Machine-learning estimates, not calculations

1. PrHg(110) [Pm3̄m]/Nb₃Au(100) [Pm3̄n]: estimated r2SCAN+rVV10 work of separation 2.6 J/m²